Estimates, from a fitted model

For each compound: ML-estimated band gap [electronvolts]; ML-estimated enthalpy of formation from the elements [eV/atom]; ML-estimated T_m [K]; ML-estimated linear thermal expansion coefficient [10⁻⁶/K]; ML-estimated room-temperature thermal conductivity [W/mK]
CeSmS$_{3}$ is 1.3 -2.4 1950 13.2 1.18
tetragonal LaKSe$_{4}$ (P4/nbm, no. 125) is 1.7 -1.4 1186 21.0 1.11
Se$_{2}$Bi$_{3}$IO$_{11}$ is 3.4 -1.0 1002 17.0 0.85
CaGe$_{2}$O$_{7}$Pt is 2.7 -1.9 1533 8.6 3.60
RbLu$_{7}$Ag$_{6}$Se$_{14}$ is 1.8 -1.4 1476 13.0 0.88
GaSb$_{0.22}$N$_{0.78}$ is 1.0 -0.40 1521 5.8 15.0
N$_{2.5}$Li$_{7.5}$H$_{8}$ is 4.0 -0.46 626 31.5 3.50
K$_{0.036}$Rb$_{0.144}$HfSe$_{2}$ is 1.2 -1.5 1691 13.9 1.34
Rb$_{0.95}$Li$_{0.05}$B$_{5}$PbO$_{9}$ is 3.3 -2.4 1054 18.0 2.24
V$_{4}$Zn$_{5}$H$_{6}$O$_{18}$ is 2.9 -1.9 950 10.8 2.06
KFeTe2 (R-3m) is 0.51 -0.58 1008 23.8 2.16
K$_{0.05}$Ba$_{0.95}$ZnGeSe$_{4}$ is 2.5 -1.1 1223 14.2 0.93
CsN$_{2.94}$O$_{0.06}$ is 4.7 -0.04 616 38.2 1.07
Sr3Lu2O6 is 5.2 -3.4 2283 11.0 2.14
K$_{0.8}$Fe$_{1.55}$Cd$_{0.05}$Se$_{2}$ is 0.66 -0.74 1099 23.2 1.70
Cd3ZnSn4As6P2 is 0.61 -0.19 975 6.3 2.41